Rough figures, taken from calculations and perturbed at random

approximate HSE06 predicts that Y occupying one Hf site and substitutional Sr on the Hf site on neighbouring sites in o-HfO2 (space group Pca21) has a 0/-1 thermodynamic level (from VBM) of 1.17 eV.